Formula & Space group & Theory & Bulk resistivity at room temperature [μΩ-cm] \\
\hline
Ti$_{5}$P$_{4}$ & I4/m, No. 87 & ML-r2SCAN meta-GGA & 69 \\
La3Zn2GeP2 & Cmme & ML-r2SCAN meta-GGA & 77 \\
Gd$_{3}$Zr$_{6}$Au$_{5}$ & Immm, No. 71 & ML-r2SCAN meta-GGA & 106 \\
Y$_{2}$CrSi$_{6}$Mo$_{2}$ & R-3, No. 148 & ML-r2SCAN meta-GGA & 91 \\
In$_{5}$SiSe$_{4}$ & I4/m, No. 87 & ML-r2SCAN meta-GGA & 41 \\
Rh2PdSn & Fm-3m & ML-PBEsol with spin–orbit coupling & 25 \\
NiBe$_{2}$ & Cmcm, No. 63 & ML-r2SCAN meta-GGA & 8 \\
CaRuB & P4/nmm & ML-r2SCAN meta-GGA & 22 \\
Mg$_{3}$Sc$_{4}$Ni$_{4}$Os$_{12}$ & P4$_{2}$/mnm, No. 136 & ML-r2SCAN meta-GGA & 82 \\
CaCdGa & C2/m, No. 12 & ML-r2SCAN meta-GGA & 25 \\
DyNiGa & P-6m2, No. 187 & ML-r2SCAN meta-GGA & 34 \\
Al$_{3}$In$_{3}$IrRh & P2/m, No. 10 & ML-r2SCAN meta-GGA & 24 \\
CsRb$_{2}$In$_{6}$ & P4/mmm, No. 123 & ML-r2SCAN meta-GGA & 78 \\
SrGa2 & P6/mmm & ML-r2SCAN meta-GGA & 34 \\
ScAuAs & P6$_{3}$/mmc, No. 194 & ML-PBEsol with spin–orbit coupling & 68 \\
MoAl$_{12}$ & Im-3, No. 204 & ML-r2SCAN meta-GGA & 23 \\
HfWO$_{2}$ & P6$_{3}$mc, No. 186 & ML-DFT (PBEsol) & 27 \\
MoIr$_{2}$ & I4/mcm, No. 140 & ML-r2SCAN meta-GGA & 16 \\
Y$_{2}$Cu$_{9}$Ir & Pmmm, No. 47 & ML-r2SCAN meta-GGA & 19 \\
Tb4VGa2Te7 & Pc & ML-PBEsol with spin–orbit coupling & 93 \\
Pr$_{2}$SnSe & C2/c, No. 15 & ML-r2SCAN meta-GGA & 41 \\
Sc6C2OS3 & C2/m & ML-DFT (PBEsol) & 19 \\
HoBeB$_{4}$ & Cmmm, No. 65 & ML-r2SCAN meta-GGA & 11 \\
Hf$_{6}$Zr$_{2}$N$_{7}$ & C2/m, No. 12 & ML-r2SCAN meta-GGA & 36 \\
hexagonal Ru3TbB2 & P6/mmm, No. 191 & ML-r2SCAN meta-GGA & 36 \\
Ir$_{4}$Ge & P4/nmm, No. 129 & ML-r2SCAN meta-GGA & 28 \\
Zn4InSn & F-43m & ML-DFT (PBEsol) & 9 \\
Ni$_{7}$Pd$_{7}$Rh$_{6}$ & Fmmm, No. 69 & ML-r2SCAN meta-GGA & 10 \\
SrSc$_{3}$Cu$_{3}$Sb$_{4}$Au & F-43m, No. 216 & ML-r2SCAN meta-GGA & 43 \\
ordered Hf$_{0.2}$Ti$_{0.8}$N & C2/m, No. 12 & ML-r2SCAN meta-GGA & 29 \\
Ti$_{2}$CH & P3m1, No. 156 & ML-DFT (PBEsol) & 20 \\
Ti$_{2}$V & Pmmn, No. 59 & ML-DFT (PBEsol) & 122 \\